Estimates from a network trained on simulations for materials that may not exist (not calculations).

compound & space group & system & functional & remark & result \\
\hline
HgCsCl₃ & Pm3̄m & - & ML-r²SCAN+rVV10 & - & G 14.5 GPa \\
As₃Al(1 0 4) slab & P4/nmm & - & ML-r2SCAN & - & workfunction 4.90 eV \\
WB₂ contact to Si (111) & - & - & ML-r2SCAN & - & interface energy E_int 1.61 J/m^2 \\
Sn₂Mn₃Sr₃Ba₅S₁₃ & Cmcm & point defect Sᵢ, in the growth limit that most favours this defect & ML-r²SCAN with HSE06 band edges & further charges may be stable & defect formation enthalpy with the Fermi energy at midgap 0.87 eV \\
ZnIrMg₂ & Amm2 & - & ML-r2SCAN & - & heat of formation -0.30 eV per atom \\
crystalline HfTi gate electrode on a-Al₂O₃ & - & - & ML-r2SCAN & a learned potential made the glass & unrelaxed work of adhesion 4.25 J/m^2 \\
a-YSiSrTaON (18.6 at.% Y, 12.3 at.% Si, 6.7 at.% Sr, 2 at.% Ta, 53.2 at.% O and 7.3 at.% N) & - & - & an ML model of a learned potential & - & ρ 4.54 g/cm^3 \\
HgP₂ & P2₁/c & - & ML-r2SCAN & - & heat of formation 0.02 eV per atom \\